According to ML-r2SCAN+rVV10 with HSE06 band edges, monolayer SnO on IrO2(110) (remark: this method failed a lab check) has a Schottky barrier height for electrons of 2.24 eV.

According to ML-r2SCAN+U, Ba2VFe4Br6O4F5 (space group #9) has an electron effective mass of 29 m_0.

At the ML-HSE06 level, O-site N in Ba2ScTaO6 (space group #225) (remark: further charges may be stable) shows an acceptor ionization energy (0/-1) of 1.79 eV.

According to ML-r2SCAN, a (10-10)-oriented Mg4Sc4TiIn7 surface (space group #186) has a work function Φ of 3.83 eV.

At the ML-r2SCAN level, Mg3WN4 (space group #6) shows an electron effective mass of 1.80 m_0.

According to ML-r2SCAN+rVV10 with HSE06 band edges, Pt3Sn(111) deposited on monoclinic tungsten trioxide-type WO3(−101) has a Schottky barrier height for electrons of 0.09 eV.

At the ML-r2SCAN level, a film of Sb3Au on a-ZrO2 (remark: a learned potential made the glass; this method failed a lab check) shows an effective work function of 4.59 eV.

According to ML-HSE06+D3, CuInSi2Sb4 (space group #121) (remark: without LO-TO splitting) has an ω_max(Γ) of 360 1/cm.

According to ML-r2SCAN with HSE06 band edges, 6H-SiC(0001) contacted by ErPt3 (remark: this method failed a lab check; 4f levels left out) has a Schottky barrier height for electrons of 1.33 eV.

At the ML-r2SCANh level, K2Sn4O9 (space group P-421c) (remark: without LO-TO splitting) shows an ω_max(Γ) of 793 1/cm.

According to ML-r2SCAN+rVV10, from the Fermi surface, Yb2Cr2Co8SbP25 (space group #10) has an average Drude plasma frequency of 1.37 eV.

At the ML-r2SCAN level, AgPtSi (space group #62) shows an estimated E_g of 0.00 eV.

According to ML-PBEsol, NbSnBi (space group Fddd) has a formation energy per atom of -0.10 eV atom⁻¹.

At the ML-r2SCAN level, a stack with a mixed oxide of silver (75%) and tungsten (25%) between amorphous SiO2 and amorphous HfO2 (remark: a learned potential made the glass; this method failed a lab check; the HfO2 is largely crystalline) shows a shift in threshold voltage of -0.866 V.

According to ML-r2SCAN with HSE06 band edges, Zr-site Pt in Ca3ZrSi2O9 (space group #14) (remark: further charges may be stable) has an acceptor ionization energy (0/-1) of 3.31 eV.

According to ML-r2SCAN, silver hexafluorogermanate (Ag2GeF6) (space group #14) has an effective mass of holes of 16.1 m_0.

At the ML-r2SCAN+rVV10 level, a (1 0 -1)-oriented Ca6As3P surface (space group #14) (from the bulk band edges) shows an IP of 3.66 eV.

At the ML-r2SCAN+rVV10 level, monolayer BiOCl on Bi(0001) shows an unrelaxed W_sep of 0.26 J m-2.

According to ML-HSE06 + spin-orbit coupling, the junction between Al0.6875Ga0.3125As0.4375P0.5625 and GaAsP (P content 56.25%) on a (110) In0.5Al0.5As0.3125P0.6875 substrate (remark: this method failed a lab check) has a ΔE_v (first layer relative to the second layer) of -0.38 eV.

At the ML-HSE06 level, RbKTeO4 (space group #40) shows an estimated E_g of 4.75 eV.

According to ML-r2SCAN+rVV10, glassy Al0.82P0.18O1.68 (remark: a learned potential made the glass) has a mass per unit volume of 2.97 g/cm³.

According to ML-r2SCAN, Ba3SrY3Al3O12Te (space group #146) has a K_0 of 98 GPa.

According to ML-r2SCAN+U, with HSE06's ε∞, Fe4Y6O13 (space group Cc) has a static dielectric constant of 18.7.

At the ML-r2SCAN+rVV10 with HSE06 band edges level, Pd(111) deposited on TiO2(001) (anatase type) shows a Schottky barrier height for electrons of 0.67 eV.

According to ML-HSE06, Mg3(TeO3)2Cl2 (space group #12) has an estimated E_g of 4.90 eV.

According to ML-r2SCAN with HSE06 band edges, N on O's site in Al2Ga2CuNiO8 (space group P21/c) (in the growth that favours it most) (remark: further charges may be stable) has a formation energy ΔE_f with the Fermi level at the center of the bandgap of 3.21 eV.

According to ML-r2SCAN, Y on ZnO(0001) has an interface energy E_int of -7.10 J m-2.

At the ML-r2SCAN+rVV10 with HSE06 band edges level, the BiO2(11-1) [C2/c]/ZnO(10-10) [P63mc] interface shows a ΔE_v (film relative to the substrate) of -0.53 eV.

According to ML-r2SCAN, InAlAs2(110) contacted by V3Pt has an interface energy E_int of 1.08 J m-2.

At the ML-r2SCAN level, Zn3Al (space group #221) shows a free-carrier plasma frequency of 9.91 eV.

According to ML-r2SCAN+rVV10, glassy Si0.82B0.09Sr0.09OxNy (N/(N+O) = 0.4) (remark: a learned potential made the glass) has a mass per unit volume of 2.76 g/cm³.

According to ML-HSE06, niobium dioxide chloride (NbO2Cl) (space group #85) has an estimated E_g of 3.73 eV.